Estimated by a model fitted to DFT

crystal	method	remark	work of interfacial separation [J/m^2]
Fm-3m ErSb(100) on Fm-3m RbF(100)	estimated r2SCAN+rVV10	this method failed a lab check: work of separation	0.4
ScSi(010) grown on SrCuAs(101̄0)	estimated r2SCAN+rVV10	this method failed a lab check: work of separation	1.45
PrCd(100) grown on Au(111)	estimated r2SCAN+rVV10	-	2.99
LaAsTe(101) grown on ZnGa₂O₄(100)	estimated r2SCAN+rVV10	-	1.34
MgAg(110) grown on ZrTe₃(001)	estimated r2SCAN+rVV10	-	0.96
NiAl(110) grown on InF₃(011̄2)	estimated r2SCAN+rVV10	this method failed a lab check: work of separation	1.1
Nb₃Au(100) grown on BaO(100)	estimated r2SCAN+rVV10	this method failed a lab check: work of separation	1.57
NdSe(100) grown on 6H SiC(101̄0)	estimated r2SCAN+rVV10	this method failed a lab check: work of separation	2.33